Machine-learned estimates follow: all values approximate what the named method would give, and none is a calculation or measurement. Some random noise has been added.

The value we adopt for the ML-predicted r2SCAN+rVV10 relaxed interfacial work of separation of ScPO4(100) (zircon structure) coated with Co(0001), with 6.6e14 atoms/cm² of O at the boundary (remark: this method failed a lab check: a work of adhesion's change between two substrates) is 0.33 J/m2.
The ML-predicted r2SCAN data give the relaxed work of separation for the Fe(110)/CaO(001) (rock salt structure) junction incorporating F at a coverage of 1/3 ML (remark: not checked against measurements) as 0.55 J/m2.
Evaluating the relaxed film-substrate work of separation for an interface holding F at a coverage of 0.80 ML between Au(111) and orthorhombic perovskite-type LaScO3(001) (remark: this method failed a lab check: a work of adhesion's change between two substrates) with ML-predicted r2SCAN+rVV10 gives about 0.9 J/m2.
We consider CuAu(101) deposited over Mg at a dose of 9.1e14 cm^-2 on MoB(112) (α-MoB structure) (remark: not checked against measurements), for which the ML-predicted r2SCAN work of separation (relaxed separated slabs minus the joined interface, per unit area, with the impurity on its preferred side) is 2.06 J/m².
The work of separation (relaxed separated slabs minus the joined interface, per unit area, with the impurity on its preferred side) obtained with ML-predicted r2SCAN for Ni(111)/rock salt-type ZrN(110) with 7.9 H atoms per square nanometre between film and substrate (remark: not checked against measurements) is 2.07 J/m2.
Property: relaxed separation work; system: Ag(111) bonded to MgAl2O4(001) (spinel structure) with N at a dose of 2.3e14 cm^-2 in between (remark: not checked against measurements); ML-predicted r2SCAN value: 0.5 J/m².
This section concerns WC-ended W2C(110) (ζ-Fe2N structure) coated with RuAl(110), with N at 3/4 monolayer coverage at the boundary (remark: this method has passed no lab check, and failed one on pairs that react), whose relaxed work of separation in ML-predicted r2SCAN+rVV10 is 2.29 J/m².
Note that the ML-predicted r2SCAN relaxed separation work (lower of the values for leaving the impurity on the film or on the substrate) for the W(110)/rock salt-type NbC(110) junction incorporating 7.1e14 O atoms per square centimetre (remark: not checked against measurements) is 2.1 J/m².
The film-substrate work of separation (including relaxation, with the impurity remaining on the surface where it is more stable) obtained with ML-predicted r2SCAN+rVV10 for the interface between Rh(111) and BeAl2O4(100) (olivine structure) containing Al at 0.87 monolayer coverage (remark: this method failed a lab check: a work of adhesion's change between two substrates) is 2.0 J/m2.
In the ML-predicted r2SCAN+rVV10 description of an interface holding 4.9e14 B atoms per square centimetre between Sn(100) and lithium niobate-type LiTaO3(11-20) (remark: this method failed a lab check: a work of adhesion's change between two substrates), the work of separation after relaxation is 0.53 J/m2.
For the Ce(111)-on-MoB(110) (α-MoB structure) interface carrying F at 9.4 atoms per nm² (remark: not checked against measurements), we find the ML-predicted r2SCAN separation energy per unit area (after relaxation, impurity kept on the side that minimizes the energy) to be 2.3 J/m2.
This section concerns CuZn(110) on TaSi2(11-21) (C40 structure) with Cr at a dose of 1.1e15 cm^-2 trapped beneath the film (remark: not checked against measurements), whose work of separation after relaxation in ML-predicted r2SCAN is about 3.45 J/m2.
Estimated relaxed work of separation for Ag(111) on B-ended TaB2(0001) (aluminium diboride structure) with 1.0e15 atoms/cm² of F trapped beneath the film (remark: not checked against measurements) (ML-predicted r2SCAN): 0.1 J/m².
Question: For Sn(100) in contact with B-ended ScB2(0001) (aluminium diboride structure) across an interface containing a sheet density of 3.6e14 C atoms per cm² (remark: not checked against measurements), what is the film-substrate work of separation (including relaxation, with the impurity remaining on the surface where it is more stable) in ML-predicted r2SCAN? Answer: 1.0 J/m².
